{"formula": "crystalline TaN deposited on HfSiO4", "xc": "ML-DFT-r2SCAN", "remark": "a learned potential made the glass; this method failed a lab check", "gate electrode EWF [eV]": 4.97}
{"formula": "crystalline Zr3Nb deposited on HfSiO4, with 2 interfacial O atoms per nm²", "xc": "ML-DFT-r2SCAN", "remark": "a learned potential made the glass; this method failed a lab check", "gate electrode EWF [eV]": 3.93}
{"formula": "AgPb deposited on Al2O3, with 4.5 interfacial O atoms per nm²", "xc": "ML-DFT-r2SCAN", "remark": "a learned potential made the glass; this method failed a lab check", "gate electrode EWF [eV]": 4.97}
{"formula": "CoNi deposited on SiO2", "xc": "ML-DFT-r2SCAN", "remark": "a learned potential made the glass; this method failed a lab check", "gate electrode EWF [eV]": 4.28}
{"formula": "largely disordered CrMg on amorphous HfO2 with 2 O/nm² between them", "xc": "ML-DFT-r2SCAN", "remark": "a learned potential made the glass; this method failed a lab check", "gate electrode EWF [eV]": 3.43}
{"formula": "Ga3Rh on amorphous HfSiO4", "xc": "ML-DFT-r2SCAN", "remark": "a learned potential made the glass; this method failed a lab check", "gate electrode EWF [eV]": 4.19}
{"formula": "PtTa deposited on Al2O3", "xc": "ML-DFT-r2SCAN", "remark": "a learned potential made the glass; this method failed a lab check", "gate electrode EWF [eV]": 4.31}
{"formula": "Au3Mo deposited on Al2O3, with 7 interfacial O atoms per nm²", "xc": "ML-DFT-r2SCAN", "remark": "a learned potential made the glass; this method failed a lab check", "gate electrode EWF [eV]": 6.14}
{"formula": "RuSr deposited on ZrO2", "xc": "ML-DFT-r2SCAN", "remark": "a learned potential made the glass; this method failed a lab check", "gate electrode EWF [eV]": 3.56}
{"formula": "AuBa on amorphous SiO2", "xc": "ML-DFT-r2SCAN", "remark": "a learned potential made the glass; this method failed a lab check", "gate electrode EWF [eV]": 2.86}
{"formula": "crystalline V3HfN4 deposited on HfO2, with 2 interfacial O atoms per nm²", "xc": "ML-DFT-r2SCAN", "remark": "a learned potential made the glass; this method failed a lab check", "gate electrode EWF [eV]": 4.42}
{"formula": "Pb3Nb deposited on HfO2", "xc": "ML-DFT-r2SCAN", "remark": "a learned potential made the glass; this method failed a lab check", "gate electrode EWF [eV]": 4.13}
{"formula": "Sr3Ti deposited on Al2O3, with 4.5 interfacial O atoms per nm²", "xc": "ML-DFT-r2SCAN", "remark": "a learned potential made the glass; this method failed a lab check", "gate electrode EWF [eV]": 3.15}
{"formula": "largely disordered Ru3Cu deposited on ZrO2", "xc": "ML-DFT-r2SCAN", "remark": "a learned potential made the glass; this method failed a lab check", "gate electrode EWF [eV]": 4.45}
{"formula": "largely disordered Mo3Zn deposited on HfO2, with 2 interfacial O atoms per nm²", "xc": "ML-DFT-r2SCAN", "remark": "a learned potential made the glass; this method failed a lab check", "gate electrode EWF [eV]": 4.18}
{"formula": "Ta3Pd deposited on SiO2", "xc": "ML-DFT-r2SCAN", "remark": "a learned potential made the glass; this method failed a lab check", "gate electrode EWF [eV]": 4.16}
{"formula": "LaPt deposited on HfO2", "xc": "ML-DFT-r2SCAN", "remark": "a learned potential made the glass; this method failed a lab check", "gate electrode EWF [eV]": 3.39}
{"formula": "AlW deposited on Al2O3, with 7 interfacial O atoms per nm²", "xc": "ML-DFT-r2SCAN", "remark": "a learned potential made the glass; this method failed a lab check", "gate electrode EWF [eV]": 4.00}
{"formula": "Ca3Ti deposited on Al2O3, with 2 interfacial O atoms per nm²", "xc": "ML-DFT-r2SCAN", "remark": "a learned potential made the glass; this method failed a lab check", "gate electrode EWF [eV]": 3.25}
{"formula": "LuNb deposited on HfO2", "xc": "ML-DFT-r2SCAN", "remark": "a learned potential made the glass; this method failed a lab check", "gate electrode EWF [eV]": 3.32}
{"formula": "largely disordered Zr3Rh deposited on HfSiO4, with 2 interfacial O atoms per nm²", "xc": "ML-DFT-r2SCAN", "remark": "a learned potential made the glass; this method failed a lab check", "gate electrode EWF [eV]": 3.90}
{"formula": "crystalline TaTi deposited on SiO2", "xc": "ML-DFT-r2SCAN", "remark": "a learned potential made the glass; this method failed a lab check", "gate electrode EWF [eV]": 3.89}
{"formula": "crystalline HfScC2 on amorphous Al2O3 with 4.5 O/nm² between them", "xc": "ML-DFT-r2SCAN", "remark": "a learned potential made the glass; this method failed a lab check", "gate electrode EWF [eV]": 3.64}
{"formula": "crystalline TcW deposited on ZrO2", "xc": "ML-DFT-r2SCAN", "remark": "a learned potential made the glass; this method failed a lab check", "gate electrode EWF [eV]": 4.09}